ML-r2SCAN+U+rVV10 predicts that the (100) surface plane of cesium potassium beryllium chloride CsKBeCl$_4$ (P$\bar{1}$) has a VBM depth below vacuum of 6.7 eV.
ML-DFT-r2SCAN gives K3SrNp2O9 (P-3m1) a ΔH$_f$ of -2.7 eV atom⁻¹.
ML-DFT-r2SCAN gives amorphous gallium lanthanum oxynitride (Ga$_{0.67}$La$_{0.33}$O$_{0.982}$N$_{0.345}$) (remark: a learned potential made the glass) a predicted band gap (tail states included) of 2.7 eV.
an ML model of the study of adsorption in HSE06+D4 (starting from r2SCAN's structures) gives the (100) surface of LuFeO3 (C2/m) a ΔE_F* (HSE06+D4) of 1.1 eV.
ML-r2SCAN+rVV10 with HSE06 band edges predicts that the SnO$_2$ (110)/Mo (110) interface has a Schottky barrier height for electrons of -0.4 eV.
ML-r2SCAN with HSE06 band edges gives a Mo substitutional on vanadium in barium vanadium oxide Ba$_3$V$_2$O$_8$ (R$\bar{3}$m) (remark: further charges may be stable) a charge-state transition level (0/1+) referenced to the VBM of 4.4 eV.
ML-r2SCAN+rVV10 predicts that the bismuth zirconium telluride BiZr$_4$Te$_3$ (Pmmn) has a predicted bandgap of 0.0 eV.
ML-DFT-r2SCAN gives the lithium cadmium tin selenide Li$_2$CdSnSe$_4$ (Pc) an electronic part of the relative permittivity at the r²SCAN level of 5.3.
ML-r2SCAN+rVV10 predicts that the rubidium copper uranium telluride RbCuUTe$_3$ (Cmcm) (remark: without LO-TO splitting) has a highest phonon wavenumber at q = 0 (without LO–TO splitting) of 171 1/cm.
ML-DFT-r2SCAN predicts that intermetallic CrMnIr$_2$ (P4$_2$/mmc) has a predicted bandgap of 0.0 eV.
ML-DFT-r2SCAN predicts that the zirconium magnesium arsenide ZrMg$_3$As$_4$ (R$\bar{3}$m) has a predicted bandgap of 0.0 eV.
ML-r2SCAN+rVV10 with HSE06 band edges predicts that Im-3m Mo(110) on Fm-3m RbCl(100) (remark: this method failed a lab check) has a Schottky barrier height for electrons of 1.5 eV.
ML-DFT-r2SCAN predicts that a LaH$_2$/Si (111) Schottky contact, with interfacial Sn has an interfacial energy γ of 0.0 J/m2.
ML-DFT-r2SCAN predicts that a crystalline TaAlN$_2$ electrode on a-HfSiO$_4$ (remark: a learned potential made the glass; this method failed a lab check) has an eWF of 4.3 eV.
ML-r2SCAN+rVV10 predicts that C$_{38}$H$_{34}$Cl$_2$P$_2$Pd (P$\bar{1}$) has a hole effective mass m$_h$* of 17 m_0.
ML-DFT-r2SCAN gives the rubidium gallium phosphide RbGaP$_2$ (P2$_1$/c) a mean κ$_{lat}$ at 300 K with no phonon–isotope scattering (r2SCAN phonon BTE) of 2.1 W/(m·K).
ML-DFT-r2SCAN gives a PtZn electrode on a-Al$_2$O$_3$ (remark: a learned potential made the glass) an unrelaxed interfacial separation energy per unit area of 1.3 J/m2.
ML-r2SCAN+rVV10 predicts that C$_2$O$_6$Ta(02$\bar{2}$1) surface (P$\bar{3}$) has a γ$_{surf}$ of 0.6 J/m2.
ML-DFT-r2SCAN gives CrPd4Bi (C2/m) an ω$_p$ of 3.4 eV.
ML-DFT-r2SCAN gives VP on H-terminated diamond(111) an interfacial energy γ of 1.0 J/m2.
ML-r2SCAN+rVV10 predicts that C$_7$H$_8$CrICl$_2$O (P$\bar{1}$) has a hole effective mass m$_h$* of 12 m_0.
ML-DFT-HSE06 gives an Al substitutional on Mg in magnesium cadmium zinc selenide MgCd$_2$ZnSe$_4$ (I$\bar{4}$) (remark: further charges may be stable) a charge-state transition level (0/1+) referenced to the VBM of 2.2 eV.
ML-r2SCAN+rVV10 with HSE06 band edges gives R$\bar{3}$m PtTe (0001) on R$\bar{3}$m Sr$_3$P$_2$O$_8$ (0001) (remark: this method failed a lab check) a Schottky barrier height for electrons of 5.6 eV.
ML-DFT-r2SCAN gives a single chromium impurity atom in fcc Ag a ΔH$_{sol}$ (elemental solute reference) of 0.7 eV.